Estimated by a model fitted to DFT

an Ar(100)/AuBr(001) stack was studied in surrogate r2SCAN+rVV10, where its ideal work of separation equals 0.11 J/m². Within surrogate r2SCAN+rVV10, a β-Co(111)/Ag₂MoO₄(111) stack (remark: this method failed a lab check: work of separation) is found to have an ideal work of separation of 1.31 J/m². a VN(100)/TiO(20-1) stack was studied in surrogate r2SCAN+rVV10, where its ideal work of separation equals 3.59 J/m². Within surrogate r2SCAN+rVV10, a Co₂AlSi₂(0001)/HfRu(111) stack is found to have an ideal work of separation of 4.05 J/m². a CoPt(101)/CuInS₂(101) stack was studied in surrogate r2SCAN+rVV10 (remark: this method failed a lab check: work of separation), where its ideal work of separation equals 1.81 J/m². a ZrRu(100)/YH₂(111) stack was studied in surrogate r2SCAN+rVV10, where its ideal work of separation equals 3.34 J/m². Within surrogate r2SCAN+rVV10, a MgV₂O₆(10-1)/t-HfO₂(001) stack is found to have an ideal work of separation of 1.11 J/m². the interface between Pt₃Sn(111) and B-terminated ScB₂(11−21) was studied in surrogate r2SCAN+rVV10 (remark: this method has passed no lab check, and failed one on pairs that react), where its ideal work of separation equals 3.8 J/m². the interface between Ca(001) and MgO(110) was studied in surrogate r2SCAN+rVV10 (remark: this method failed a lab check: a work of adhesion's change between two substrates), where its ideal work of separation equals 1.68 J/m². Within surrogate r2SCAN+rVV10, the interface between Ir(111) and MoB(112) (remark: this method has passed no lab check, and failed one on pairs that react) is found to have an ideal work of separation of 4.97 J/m². a Ti₂GaC(0001)/Fe₃C(010) stack was studied in surrogate r2SCAN+rVV10, where its ideal work of separation equals 4.6 J/m². a NbB₂(10-11)/Ti₂AlN(10-10) stack was studied in surrogate r2SCAN+rVV10, where its ideal work of separation equals 1.93 J/m². a HoTl(100)/TaSb₂(10-1) stack was studied in surrogate r2SCAN+rVV10, where its ideal work of separation equals 2.43 J/m². an A15 W(111)/NiSb(0001) stack was studied in surrogate r2SCAN+rVV10, where its ideal work of separation equals 5.36 J/m². P63/mmc Ru(10-11) on Pmmn Cu3Al(100) was studied in surrogate r2SCAN+rVV10, where its ideal work of separation equals 4.19 J/m². Within surrogate r2SCAN+rVV10, the interface between Mo(110) and W-terminated W₂B(001) (remark: this method has passed no lab check, and failed one on pairs that react) is found to have an ideal work of separation of 6.2 J/m². a Mo₂GaC(0001)/WO₃(001) stack was studied in surrogate r2SCAN+rVV10 (remark: this method failed a lab check: work of separation), where its ideal work of separation equals 1.67 J/m². a Fe(111)/Nd₂O₂Se(0001) stack was studied in surrogate r2SCAN+rVV10 (remark: this method failed a lab check: work of separation), where its ideal work of separation equals 2.07 J/m². a ZrH₂(101)/Pd₃P₂S₈(0001) stack was studied in surrogate r2SCAN+rVV10 (remark: this method failed a lab check: work of separation), where its ideal work of separation equals 0.51 J/m². Sr(111) on LiYF4(112) (scheelite structure) was studied in surrogate r2SCAN+rVV10 (remark: this method failed a lab check: a work of adhesion's change between two substrates), where its ideal work of separation equals 0.51 J/m². a Nb(110)/RbLaS₂(10-14) stack was studied in surrogate r2SCAN+rVV10 (remark: this method failed a lab check: work of separation), where its ideal work of separation equals 1.2 J/m². a LaYO₃(001)/AgLaOS(102) stack was studied in surrogate r2SCAN+rVV10, where its ideal work of separation equals 1.03 J/m². Within surrogate r2SCAN+rVV10, the interface between Rh(001) and V₂O₅(001) (remark: this method failed a lab check: a work of adhesion's change between two substrates) is found to have an ideal work of separation of 1.23 J/m². a CuAu₃(100)/Ca(100) stack was studied in surrogate r2SCAN+rVV10, where its ideal work of separation equals 3.01 J/m².